Estimates for ideal, clean interfaces

Calculations on CoGe(110) [C2/m] deposited on W2C(101) [Pbcn] with estimated r2SCAN+rVV10 yield a W_sep of 4.07 J/m^2.